Machine-learning estimates, not calculations

Q: What does estimated HSE06 give for the P_C-Pd_C associate in 4H-SiC?
A: The binding energy of the complex (neutral defects, energy cost of separating the pair) is 1.58 eV.

Task: estimate the ML-HSE06 result for the P_Si-Ta_Hf associate in zircon-type HfSiO4.
Answer: binding energy of the complex (P_Si^• + Ta_Hf′ ⇌ (P_Si–Ta_Hf)^×, energy cost of separating the pair) 0.79 eV

Task: estimate the ML-predicted HSE06 result for the Ta_Sc-Fe_i associate in bixbyite Sc2O3.
Answer: binding energy of the complex (Ta_Sc′ + Fe_i^× ⇌ (Ta_Sc–Fe_i)′, energy cost of separating the pair) 0.86 eV

Task: estimate the ML-estimated HSE06 result for the Nb_Ga-Ni_i associate in beta-Ga2O3 (C2/m, monoclinic) (remark: shallow levels aren't counted).
Answer: (+2/+1) CTL above the VBM 2.89 eV

Q: What does ML-estimated HSE06 give for Ge on Si's site next to interstitial C in Si2N2O (Cmc21)?
A: The binding energy of the complex (Ge_Si^× + C_i^• ⇌ (Ge_Si–C_i)^•, energy cost of separating the pair) is 0.21 eV.

Q: What does ML-estimated HSE06 give for the In_Si-Mg_Si associate in zircon-type ZrSiO4?
A: The binding energy of the complex (In_Si^• + Mg_Si^• ⇌ (In_Si–Mg_Si)^••, energy cost of separating the pair) is 0.51 eV.

Task: estimate the surrogate r2SCAN result for Ru hopping between interstitial positions in wurtzite GaN (P6_3mc, hexagonal) (charge state 0).
Answer: migration barrier 1.36 eV

Task: estimate the ML-predicted HSE06 result for the Cd_Y-Co_i associate in bixbyite Y2O3.
Answer: binding energy of the complex (Cd_Y′ + Co_i^•• ⇌ (Cd_Y–Co_i)^•, energy cost of separating the pair) 1.19 eV

Task: estimate the ML-predicted r2SCAN result for Pt-vacancy-assisted migration of Pt-site Ge in fcc Pt (Fm-3m, cubic).
Answer: migration barrier 0.95 eV

Task: estimate the surrogate HSE06 result for the As_Hf-S_O associate in baddeleyite-type HfO2.
Answer: binding energy of the complex (As_Hf^• + S_O^•• ⇌ (As_Hf–S_O)^•••, energy cost of separating the pair) 0.96 eV

Task: estimate the ML-estimated HSE06 result for the Fe_Ga-V_In associate in CuAu-I ordered In0.5Ga0.5As (chemically ordered alloy).
Answer: binding energy of the complex (neutral defects, energy cost of separating the pair) 0.38 eV

Task: estimate the ML-predicted HSE06 result for the C_O-Cr_i associate in rutile GeO2 (remark: shallow levels aren't counted).
Answer: (+1/0) CTL above the VBM 2.63 eV